Surrogate-model predictions for materials that may not exist.

[ML-r2SCAN] Os3Sr/amorphous SiO2 interface (remark: a learned potential made the glass): work of separation with slabs frozen at the interface geometry = 1.78 J/m^2